# Machine-learning estimates for materials that may not exist (not calculations)

interface between CuAu(101) and KCl(110) by ML-r²SCAN+rVV10 (remark: this method failed a lab check) → separation work 0.5 J m-2
interface between Ni(001) and W2B(101) by ML-r²SCAN+rVV10 (remark: this method failed a lab check) → separation work 5.2 J m-2
interface between Ag(001) and HfSi2(101) by ML-r²SCAN+rVV10 (remark: this method failed a lab check) → separation work 2.1 J m-2
interface between Cd(0001) and Li2SiO3(100) by ML-r²SCAN+rVV10 (remark: this method failed a lab check) → separation work 0.4 J m-2
interface between Mg(0001) and CdF2(110) by ML-r²SCAN+rVV10 (remark: this method failed a lab check) → separation work 1.8 J m-2
interface between Ag(001) and NbN(110) by ML-r²SCAN+rVV10 (remark: this method failed a lab check) → separation work 2.1 J m-2
interface between Mg(0001) and BaO-terminated BaZrO3(001) by ML-r²SCAN+rVV10 (remark: this method failed a lab check) → separation work 0.6 J m-2
interface between Rh(111) and diamond-structured C(110) by ML-r²SCAN+rVV10 (remark: this method failed a lab check) → separation work 5.1 J m-2
interface between Nb(110) and TiSi(210) by ML-r²SCAN+rVV10 (remark: this method failed a lab check) → separation work 3.8 J m-2
Cr(110) on Bi2O3(010) (bismite structure) by ML-r²SCAN+rVV10 (remark: this method failed a lab check) → separation work 2.0 J m-2
interface between CuAu(101) and IrO2(110) by ML-r²SCAN+rVV10 (remark: this method failed a lab check) → separation work 2.0 J m-2
interface between Hf(0001) and anatase-structured TiO2(101) by ML-r²SCAN+rVV10 (remark: this method failed a lab check) → separation work 2.6 J m-2
interface between Tl(0001) and CaO(110) by ML-r²SCAN+rVV10 (remark: this method failed a lab check) → separation work 0.9 J m-2
interface between V(110) and N-terminated MoN(11−20) by ML-r²SCAN+rVV10 (remark: this method failed a lab check) → separation work 4.9 J m-2
V(110) on KBr(001) (rock salt structure) by ML-r²SCAN+rVV10 (remark: this method failed a lab check) → separation work 0.5 J m-2
V(110) on LiCl(001) (rock salt structure) by ML-r²SCAN+rVV10 (remark: this method failed a lab check) → separation work 0.5 J m-2
K(110) on ScB2(10−11) (aluminium diboride structure) by ML-r²SCAN+rVV10 (remark: this method failed a lab check) → separation work 0.8 J m-2
interface between Sc(0001) and MoO2(−101) by ML-r²SCAN+rVV10 (remark: this method failed a lab check) → separation work 4.3 J m-2
interface between Nb(110) and PdSi(011) by ML-r²SCAN+rVV10 (remark: this method failed a lab check) → separation work 3.7 J m-2
Na(110) on Y2SiO5(−111) (X2 oxyorthosilicate structure) by ML-r²SCAN+rVV10 (remark: this method failed a lab check) → separation work 0.7 J m-2
Zr(0001) on NiGe(210) (MnP structure) by ML-r²SCAN+rVV10 (remark: this method failed a lab check) → separation work 3.6 J m-2
interface between Cu(001) and C54-structured TiSi2(010) by ML-r²SCAN+rVV10 (remark: this method failed a lab check) → separation work 3.1 J m-2
Ti(0001) on LiCl(110) (rock salt structure) by ML-r²SCAN+rVV10 (remark: this method failed a lab check) → separation work 1.0 J m-2
interface between Sn(100) and V2O5(001) by ML-r²SCAN+rVV10 (remark: this method failed a lab check) → separation work 0.7 J m-2